* Gd4O4Se3 [Cm]: ML-r2SCAN mh 0.78 m_0
* Mg7CaLi8P8 [F-43m, no. 216]: ML-r2SCAN electronic dielectric constant 6.36